Source of all values: a machine-learned model estimating the named method's output, not calculations or measurements. Some random noise has been added.

For a system consisting of Ni(111) deposited over a sheet density of 9.3e14 F atoms per cm² on Ga2O3(0001) (corundum structure) (remark: not checked against measurements), the ML-predicted r2SCAN work of separation (relaxed separated slabs minus the joined interface, per unit area, with the impurity on its preferred side) is 0.6 J/m².
With exchange and correlation described by ML-predicted r2SCAN+rVV10, the film-substrate work of separation (including relaxation, with the impurity remaining on the surface where it is more stable) for Ta2C(01-11) (anti-CdI2 structure) coated with Y(0001), with H impurities at 1.3e15 cm⁻² at the boundary (remark: this method has passed no lab check, and failed one on pairs that react) is 2.4 J/m2.
The predicted relaxed separation work (lower of the values for leaving the impurity on the film or on the substrate) for the Au(001)/Hf-ended SrHfO3(101) (orthorhombic perovskite structure) stack with 1.12 ML of B between the layers (remark: this method failed a lab check: a work of adhesion's change between two substrates), using ML-predicted r2SCAN+rVV10, is 1.68 J/m2.
Using ML-predicted HSE06, we find that the total complex binding energy (summed formation energies of the neutral constituents minus that of the neutral cluster) for the Al2SeV cluster in germanium is 2.97 eV.
Next is the interface between Cd(0001) and β-YF3-type YF3(010) containing B at a dose of 3.6e14 cm^-2 (remark: this method failed a lab check: a work of adhesion's change between two substrates), where ML-predicted r2SCAN+rVV10 puts the relaxed separation energy per unit area at about 0.4 J/m².
The relaxed work of separation that ML-predicted r2SCAN+rVV10 assigns to the interface between W(110) and rutile-type IrO2(100) containing F at a coverage of 0.58 ML (remark: this method has passed no lab check, and failed one on pairs that react) is about 2.6 J/m².
The ML-predicted HSE06 prediction for the complex binding energy (sum of the two neutral formation energies minus that of the neutral pair) of a complex of Cl occupying one O site and Sb on the O sublattice at nearest-neighbour separation in BeO is about 3.9 eV.
For a film of Ta(110) on NaCl(001) (rock salt structure) with Al at 9.0 atoms per nm² at the interface (remark: this method failed a lab check: a work of adhesion's change between two substrates), we find the ML-predicted r2SCAN+rVV10 work of separation to be about 0.5 J/m².
The table lists the ML-predicted r2SCAN+rVV10 relaxed separation work for the CuAu(101)/C49-type TiSi2(010) stack with Cl at a coverage of 0.35 ML between the layers (remark: this method has passed no lab check, and failed one on pairs that react) as 0.8 J/m².
In ML-predicted r2SCAN+rVV10, the relaxed adhesion energy (work per area to split the interface, minimized over which surface keeps the impurity) associated with the interface between Sc(0001) and B-ended aluminium diboride-type ZrB2(0001) containing 0.71 ML of O (remark: this method has passed no lab check, and failed one on pairs that react) is 7.3 J/m2.
Checked the ML-predicted HSE06 pair binding strength (energy by which the neutral pair lies below its separate neutral constituents) for the first-neighbour pair formed by a single Zr vacancy and an empty Zr lattice site in zircon, ZrSiO4 and got 1.0 eV.
Evaluating the segregation energy (dopant energy at the best interface site minus that inside the semiconductor) for the Mo interstitial in the interfacial region of amorphous In0.9P0.1O1.6/Si(001) (remark: an idealized interface; a learned potential made the glass) with ML-predicted r2SCAN gives 0.4 eV.
For the association energy (energy released on pairing, with all species neutral) for a single Ru interstitial and a single vanadium interstitial on neighbouring sites in bixbyite In2O3, the ML-predicted HSE06 value is 1.5 eV.
In the ML-predicted r2SCAN description of Se on a host lattice site at the boundary between Ge(110) and a film of Yb (fcc) (remark: an idealized interface), the interface segregation energy (lowest-energy interface site minus semiconductor bulk site) is -4.8 eV.
Next is Si occupying one Ge site with the Zn_i defect as its nearest neighbour in germanium, where ML-predicted HSE06 puts the neutral-pair binding energy (positive when the pair is more stable than its separate neutral parts) at about 0.26 eV.
Turning to one Co atom in an interstitial position at the interface of ScIr on Si(110) (remark: an idealized interface), the ML-predicted r2SCAN segregation energy (dopant energy at the best interface site minus that inside the semiconductor) amounts to -1.4 eV.
The neutral binding energy (referenced to the two isolated neutral defects, positive if pairing is favoured) that ML-predicted HSE06 assigns to the first-neighbour pair formed by a single Br atom replacing Te and Mg at a site normally held by Zn in ZnTe (F-43m) is 0.7 eV.
